At the ML-r²SCAN+rVV10 level, La2O3–SiO2–Ta2O5 glass (28.6 mol% La2O3, 49.6 mol% SiO2, 21.8 mol% Ta2O5) (remark: a learned potential made the glass) shows a modulus of elasticity in tension of 77 GPa. According to ML-r2SCAN meta-GGA, a RhPt2Ge2(103) slab (#139) has a γ_surf of 1.04 J/m². According to ML-r²SCAN+rVV10, Se47Ge30Ga14Te9 glass (remark: a learned potential made the glass) has a modulus of elasticity in tension of 28.7 GPa. At the ML-r2SCAN meta-GGA level, LaIr7O12 (#204) shows an average linear thermal expansion coefficient at 300 K of 5.1 10⁻⁶/K.